Estimated by a model fitted to DFT

Task: estimate the surrogate hybrid DFT (HSE06) result for diffusion of interstitial silicon in LiTaO3 (lithium tantalate) in R3c (rhombohedral, net charge 0).
Answer: migration barrier 1.03 eV

Q: What does estimated DFT (r2SCAN) give for diffusion of interstitial palladium in ZnTe (zinc telluride) in F-43m (zinc-blende, singly positive)?
A: The migration barrier is 0.3 eV.

Task: estimate the ML-hybrid DFT (HSE06) result for diffusion of interstitial sulfur in GaSb (gallium antimonide) in F-43m (zinc-blende, net charge 0).
Answer: migration barrier 0.92 eV

Q: What does ML-estimated hybrid DFT (HSE06) give for diffusion of interstitial vanadium in ZrSiO4 (zirconium silicate) in I4_1/amd (zircon-type, triply positive)?
A: The migration barrier is 0.62 eV.